Estimates from a network trained on simulations (not simulated directly).

## tetragonal Zn2AgPO4 (I-42m, No. 121)
ML-r2SCAN results
largest longitudinal e: 0.39 C/m²

## rhombohedral ordered CdS0.75Se0.25 (R3m, No. 160)
ML-r2SCAN+rVV10 and r2SCAN results
largest longitudinal e: 0.35 C/m²

## scheelite-type sodium lanthanum double tungstate (I-4, No. 82)
ML-r2SCAN and HSE06 results
largest longitudinal e: 0.11 C/m²

## cubic Cr4BaMgS8 (F-43m, No. 216)
ML-r2SCAN and HSE06 results
largest longitudinal e: 0.13 C/m²

## orthorhombic ZnSrBaP2 (Cmc2_1, No. 36)
ML-r2SCAN+rVV10 and r2SCAN results
largest longitudinal e: 1.26 C/m²

## monoclinic ordered Hg0.5Zn0.5Te (Cm, No. 8)
ML-r2SCAN+rVV10 and r2SCAN results
largest longitudinal e: 0.10 C/m²

## Fe3VO7 (C2221)
ML-r2SCAN results
largest longitudinal e: 0.35 C/m²

## orthorhombic Ag2SrGeSe4 (Ama2, No. 40)
ML-r2SCAN results
largest longitudinal e: 0.27 C/m²

## tetragonal zinc aluminum telluride (ZnAl2Te4) (I-4, No. 82)
ML-r2SCAN+rVV10 and r2SCAN results
largest longitudinal e: 0.08 C/m²

## cubic NbAg3O4 (P-43m, No. 215)
ML-r2SCAN+rVV10 and r2SCAN results
largest longitudinal e: 0.31 C/m²

## monoclinic La3AcSe6O24 (Cm, No. 8)
ML-r2SCAN results
largest longitudinal e: 0.25 C/m²

## rhombohedral BiY2SbO6 (R3, No. 146)
ML-r2SCAN results
largest longitudinal e: 2.74 C/m²